Values estimated by a neural network.

compound, symmetry, method, electron band mass [mₑ]
RbNaMoO4, Cmmm, ML-r²SCAN, 4.0
RbSbOSe, I-4, ML-r2SCAN+rVV10, 0.68